1. Bi3O4F (C2/c): ML-r²SCAN static dielectric constant 25.0
2. a-(SiO2)0.693(B2O3)0.281(Li2O)0.026: ML-r²SCAN+rVV10 (remark: a learned potential made the glass) formation energy -2.79 eV/atom
3. Cu3TaS4(110) [P-43m]/PbSe(110) [Fm-3m] heterojunction: ML-r²SCAN+rVV10 with HSE06 band edges valence offset (film less substrate) -0.64 eV
4. a-(SnO2)0.5(ZnO)0.413(Al2O3)0.087: ML-r²SCAN+rVV10 (remark: a learned potential made the glass) Young's modulus 122 GPa
5. amorphous Si41La40Ti19 oxide: an ML model of a learned potential density 4.42 g/cm³
6. Hf(10-10) [P6_3/mmc]/LaCuO2(01-12) [R-3m] Schottky contact, coincidence cell 2: ML-r²SCAN+rVV10 with HSE06 band edges (remark: this method failed a lab check) electron barrier 1.09 eV
7. a-(SiO2)0.605(Al2O3)0.128(MgO)0.233(B2O3)0.035: ML-r²SCAN+rVV10 (remark: a learned potential made the glass) formation energy -2.99 eV/atom
8. FeCo(110) [Pm-3m]/Si2N2O(010) [Cmc2_1] Schottky contact: ML-r²SCAN+rVV10 with HSE06 band edges (remark: this method failed a lab check) electron barrier 4.04 eV
9. Bi2AuBP4 (I-42m): ML-HSE06+D3 formation energy 0.10 eV/atom
10. Al4NbTaNa2O12 (R-3), (10-11) surface: ML-r²SCAN surface energy 1.13 J/m2
11. Bi6Sn3Gd3Cl3O17 (C2): ML-r²SCAN electronic permittivity by r2SCAN 5.43
12. SrAl2S4 (Cc): ML-r²SCAN and r²SCAN+rVV10 static dielectric constant 9.7
13. EuK4P2S8 (Ibam), C_P, in the growth that favours it most: ML-r²SCAN with HSE06 band edges (remark: further charges may be stable) formation energy with Fermi level in mid gap 1.34 eV
14. AlGaSc (P-62m): ML-r²SCAN plasma frequency 3.46 eV
15. amorphous Zn83Hf17 oxide: ML-r²SCAN+rVV10 (remark: a learned potential made the glass) density 6.46 g/cm³
16. C12H12Cl2CuN4O10 (P-1): ML-HSE06 predicted band gap 3.74 eV
17. MoInP2 (P4/mmm): ML-r²SCAN shear modulus 48.7 GPa
18. Fe2Ga2TiO8 (P1): ML-r²SCAN static dielectric constant 21.0
19. a-(TiO2)0.702(BaO)0.234(Ga2O3)0.064: ML-r²SCAN (remark: a learned potential made the glass) static dielectric constant 20.6
20. CdBaGeO4 (Ama2): ML-r²SCAN and r²SCAN+rVV10 electronic permittivity 3.41
21. Au12Mg8Sr3Ba (C2/m), (100) surface: ML-r²SCAN surface energy 0.73 J/m2
22. Ga3CaSr2N3 (P-6m2): ML-r²SCAN resistivity at 300 K 36.0 μΩ cm
23. RhV (Cmmm): ML-r²SCAN shear modulus 100 GPa
24. InxGa1−xAs (x = 0.125)/GaAs1−xPx (x = 0.125) interface, (001) orientation, at the in-plane lattice constant of ZnSe: ML-HSE06 + SOC (remark: this method failed a lab check) hole barrier from the first layer into the second 0.10 eV
25. crystalline MoNbN2 on amorphous HfSiO4: ML-r²SCAN (remark: a learned potential made the glass; this method failed a lab check) effective work function 4.03 eV
26. Ga2CsP5O16 (Pc), P_i, in the growth that favours it most: ML-r²SCAN with HSE06 band edges (remark: further charges may be stable) formation energy with Fermi level in mid gap 4.61 eV
27. tantalum oxide phosphate (C2/c): ML-r²SCAN (remark: without LO-TO splitting) highest zone-center phonon 1175 cm-1
28. triclinic dibasic calcium phosphate (P1), (101) surface, from the bulk band edges: ML-HSE06 ionization potential 7.86 eV
29. Cu2(CaH4N2Se)(CaN)2 (P21): ML-r²SCAN (remark: without LO-TO splitting) highest zone-center phonon 3390 cm-1
30. TiCo4Ba3O12 (R-3): ML-r²SCAN bulk modulus 130 GPa
31. a-(SiO2)0.701(La2O3)0.24(Al2O3)0.058: ML-HSE06 (remark: a learned potential made the glass) predicted gap with tail states 5.77 eV
32. a-Si0.7Y0.25Al0.05O1.637N0.142: ML-r²SCAN (remark: a learned potential made the glass) static dielectric constant 7.6